Machine-learning estimates, not calculations

Compound, Symmetry, Case, Functional, Remark, Result
c-indium sesquioxide, -, selenium–silicon complex (Se_O–Si_In), ML-estimated HSE, shallow levels aren't counted, transition level above valence band (+3/+1) 1.22 eV
MgO, Fm-3m, F on O's site next to Nb on Mg's site, estimated HSE, shallow levels aren't counted, transition level above valence band (+3/+2) 3.11 eV
tetragonal SrTiO3, I4/mcm, Sc on Ti's site next to W on Sr's site, ML-HSE, shallow levels aren't counted, transition level above valence band (+2/+1) 2.25 eV
baddeleyite-type hafnium dioxide, -, phosphorus–tin complex (P_Hf–Sn_Hf), ML-predicted HSE, shallow levels aren't counted, transition level above valence band (-3/-5) 5.42 eV
rutile SnO2, P42/mnm, Sr on Sn's site next to a vacancy of Sn, surrogate HSE, shallow levels aren't counted, transition level above valence band (-1/-2) 1.77 eV
wurtzite aluminium nitride, No. 186, bromine–hydrogen complex (Br_N–H_i), ML-predicted HSE, shallow levels aren't counted, transition level above valence band (+1/-1) 5.01 eV
zinc blende indium(III) phosphide, No. 216, molybdenum–vacancy complex (Mo_In–V_P), ML-estimated HSE, shallow levels aren't counted, transition level above valence band (+2/+1) 0.63 eV
β-gallia, -, hydrogen–lithium complex (H_i–Li_i), ML-estimated HSE, shallow levels aren't counted, transition level above valence band (+2/0) 4.06 eV
carbon (C), No. 227, silver–hydrogen complex (Ag_C–H_i), surrogate HSE, shallow levels aren't counted, transition level above valence band (0/-1) 2.07 eV
elemental silicon-I, -, aluminum–scandium complex (Al_Si–Sc_Si), surrogate HSE, shallow levels aren't counted, transition level above valence band (0/-1) 0.77 eV
cubic Y2O3, Ia-3, Be on Y's site next to Zn on Y's site, ML-predicted HSE, shallow levels aren't counted, transition level above valence band (-2/-4) 5.53 eV
4H-carborundum, -, complex of silicon-site gallium and silicon-site vanadium, ML-estimated HSE, shallow levels aren't counted, transition level above valence band (-1/-2) 2.56 eV
α-quartz silicon dioxide, -, beryllium–gallium complex (Be_Si–Ga_O), ML-estimated HSE, shallow levels aren't counted, transition level above valence band (+4/+3) 0.12 eV
BN, F-43m, Fe on B's site next to a vacancy of N, surrogate HSE, shallow levels aren't counted, transition level above valence band (+1/0) 2.29 eV
ordered Hf0.5Zr0.5O2, No. 7, "germanium–silicon complex (Ge_Zr–Si_Hf), compositionally ordered alloy", ML-predicted HSE, shallow levels aren't counted, transition level above valence band (+2/+1) 0.54 eV
cubic scandium(III) oxide, No. 206, indium–silicon complex (In_Sc–Si_Sc), ML-predicted HSE, shallow levels aren't counted, transition level above valence band (+2/+1) 0.26 eV
alpha-aluminium oxide, No. 167, beryllium–germanium complex (Be_Al–Ge_Al), ML-HSE, shallow levels aren't counted, transition level above valence band (-2/-4) 8.09 eV
β-trisilicon tetranitride, -, lithium–titanium complex (Li_Si–Ti_Si), ML-estimated HSE, shallow levels aren't counted, transition level above valence band (-1/-2) 2.05 eV
zinc blende Si0.5Ge0.5, -, "sulfur–vacancy complex (S_Si–V_Ge), compositionally ordered alloy", ML-HSE, shallow levels aren't counted, transition level above valence band (+1/0) 0.15 eV
zircon-type hafnium orthosilicate, -, magnesium–vacancy complex (Mg_Hf–V_Hf), surrogate HSE, shallow levels aren't counted, transition level above valence band (-2/-4) 2.34 eV
CaF2, Fm-3m, Li on Ca's site next to interstitial C, ML-predicted HSE, shallow levels aren't counted, transition level above valence band (-1/-2) 6.95 eV
wurtzite gallium(III) nitride, -, hafnium–nickel complex (Hf_Ga–Ni_i), ML-HSE, shallow levels aren't counted, transition level above valence band (+3/+2) 0.21 eV
monoclinic zirconium oxide, -, boron–chlorine complex (B_Zr–Cl_i), ML-HSE, shallow levels aren't counted, transition level above valence band (+1/0) 1.22 eV
wurtzite zinc(II) oxide, -, tin–iron complex (Sn_Zn–Fe_i), ML-HSE, shallow levels aren't counted, transition level above valence band (+4/+3) 0.58 eV
cubic aluminium arsenide, -, lithium–titanium complex (Li_Al–Ti_Al), estimated HSE, shallow levels aren't counted, transition level above valence band (-1/-2) 1.74 eV
cubic zinc(II) sulfide, -, silver–lithium complex (Ag_Zn–Li_i), estimated HSE, shallow levels aren't counted, transition level above valence band (+1/0) 0.15 eV
disilicon dinitride oxide (Si2N2O), No. 36, lutetium–hydrogen complex (Lu_Si–H_i), ML-HSE, shallow levels aren't counted, transition level above valence band (+1/0) 0.53 eV
zinc blende ZnTe, -, chlorine–copper complex (Cl_i–Cu_i), ML-predicted HSE, shallow levels aren't counted, transition level above valence band (+2/0) 0.17 eV
ZB gallium(III) arsenide, -, nitrogen–carbon complex (N_As–C_i), surrogate HSE, shallow levels aren't counted, transition level above valence band (+1/0) 0.26 eV
wurtzite BeO, P63mc, P on O's site next to interstitial Cu, ML-HSE, shallow levels aren't counted, transition level above valence band (+5/+4) 0.12 eV
2H-WSe2, P63/mmc, vacancy of W next to interstitial F, ML-estimated HSE, shallow levels aren't counted, transition level above valence band (0/-1) 0.18 eV
CuAu-I ordered In0.5Ga0.5As, -, "antimony–vacancy complex (Sb_Ga–V_In), compositionally ordered alloy", surrogate HSE, shallow levels aren't counted, transition level above valence band (0/-1) 0.44 eV